{"formula": "SrCdI4", "sg": "#12", "xc": "ML-r2SCAN + SOC", "spin-splitting parameter α of the conduction band [eV Å]": 0.0000}
{"formula": "Y2PdAg3", "sg": "#25", "xc": "ML-DFT (r2SCAN)", "magnetic moment per atom [μ_B/atom]": 0.001}
{"formula": "TiIrInZn", "sg": "#119", "xc": "ML-DFT (r2SCAN)", "N(EF) with SOC [per eV per atom]": 0.267}
{"formula": "FCuZnSi2", "sg": "I-4m2", "xc": "ML-DFT (r2SCAN)", "ε2^inter(0.5 eV)": 12.9}